A fitted model's guesses for possibly hypothetical materials.

ML-r²SCAN, quasi-harmonic to first order run on CaIn3N4 (P-43m) finished: mean linear thermal expansion at 300 K by r2SCAN = 5.2 10⁻⁶/K